Task: estimate the ML-r²SCAN+rVV10 with HSE06 band edges result for a C-on-As substitution (CAs) in As1 Cs1 S2 [#62] (at the defect's most favorable μ limit) (remark: further charges may be stable).
Answer: E_f(q = -1, EF = E_VBM) 3.86 eV

Task: estimate the ML-DFT (r2SCAN) result for Cu3W2O9 [P-1].
Answer: κ_min 0.84 W m⁻¹ K⁻¹

Task: estimate the ML-r²SCAN+U result for Rb4Ag2Mn2O5 [C2/m].
Answer: vibrational zero-point energy 38.4 meV per atom

Task: estimate the ML-r²SCAN+rVV10 shifted to the HSE06 gap result for Cd1 Cl1 Cu2 I3 [#8].
Answer: optical birefringence (λ → ∞) 0.053